Compound & Theory & Remark & DC dielectric constant \\
\hline
amorphous In-doped ZnO (12 cation % In) & ML-DFT (r2SCAN) & a learned potential made the glass & 12.7 \\
a-SiCN (atomic ratio Si:C:N = 45:47:8, 2.334 g/cm3) & ML-DFT (r2SCAN) & a learned potential made the glass & 11.0 \\
amorphous Sn66In34 oxide & ML-DFT (r2SCAN) & a learned potential made the glass & 15.2 \\
amorphous hafnium phosphorus oxide (P/(Hf+P) = 0.16) & ML-DFT (r2SCAN) & a learned potential made the glass & 15.3 \\